Estimated by a model fitted to DFT

crystal	system	theory	remark	+1/0 ionization level above the VBM [eV]
wurtzite AlN	Fe on Al's site next to Zn on Al's site	ML-estimated HSE06	shallow levels aren't counted	0.23